At the ML-r²SCAN+rVV10 level, BeAl2Se4 (Pnma) shows a vibrational zero-point energy of 43 meV/atom. At the ML-r²SCAN+rVV10 level, RuAu3P3 (P-31m) shows a magnitude of the spin polarization at the Fermi level of 2 %. At the ML-r2SCAN meta-GGA level, BaPbTeO6 (P312) shows an electronic zero-frequency reflectivity R(0) of 0.10. At the ML-r2SCAN meta-GGA level, La2Mn4Be4Al2Co15Ni8 (P3) shows a lowest energy among non-FM spin configurations, referenced to FM of 3 meV per magnetic atom.